Provenance: each value below was estimated by a machine-learned model emulating the named method, and none was calculated or measured. Some random noise has been added.

Going by ML-predicted r²SCAN, the segregation energy per atom (most stable interface position minus a position inside the semiconductor) for one Cl atom in an interstitial position where TaCr$_2$ (relaxed from COD 1527318) meets Si(111) (remark: an idealized interface) should be about -2.50 eV.
Modelling Co at an interstitial site at the boundary between Si(100) and a film of ZrOs (remark: an idealized interface) with ML-predicted r²SCAN, one finds that the minimum segregation energy (interface minus semiconductor interior, at the most favourable site) is -1.8 eV.
The predicted bulk-to-interface transfer energy (dopant energy at the best interface site minus that in the semiconductor) for the Au_i defect placed at the Ca-on-Si(100) interface (remark: an idealized interface), using ML-predicted r²SCAN, is -4.19 eV.
Applied to C substituting for Si at the interface between Os and Si(110) (remark: an idealized interface), ML-predicted r²SCAN gives the interfacial segregation energy as about -0.6 eV.
For reference, the ML-predicted r²SCAN segregation energy per dopant atom for the C interstitial where PdSi (MnP type) meets Ge(111) (remark: an idealized interface) is -1.56 eV.
In this work, the dopant segregation energy (best interface site relative to the semiconductor interior, negative if the interface is preferred) for B substituting for Si at an interface site in the Ni$_3$Sn$_4$/Si(111) stack (remark: an idealized interface) at the ML-predicted r²SCAN level is -0.5 eV.
The value we adopt for the ML-predicted r²SCAN interface segregation energy (lowest-energy interface site minus semiconductor bulk site) of the Mo$_3$Si/Si(110) interface with a substitutional Ge atom (remark: an idealized interface) is -0.1 eV.
System: interstitial O at the interface of Hf$_{0.6}$Mg$_{0.4}$O$_{1.6}$ on Si(100) (remark: an idealized interface; a learned potential made the glass); functional: ML-predicted r²SCAN; segregation energy per atom (most stable interface position minus a position inside the semiconductor): -1.3 eV.
The ML-predicted r²SCAN data give the dopant segregation energy (positive if the dopant prefers the semiconductor interior to every interface site) for Sn on a host lattice site at the buried interface of Lu$_5$Si$_3$-covered Si(100) (remark: an idealized interface) as -0.39 eV.
This section concerns an interface between Nb$_3$Ir (relaxed from COD 4124664) and Si(111) containing the Hf_i defect (remark: an idealized interface), whose segregation energy (energy change on moving the dopant from inside the semiconductor to its most stable interface site) in ML-predicted r²SCAN is -3.08 eV.
With the ML-predicted r²SCAN functional, the dopant segregation energy (best interface site relative to the semiconductor interior, negative if the interface is preferred) for the Os/Si(111) interface with substitutional Sb on the Si site (remark: an idealized interface) works out to about -0.9 eV.
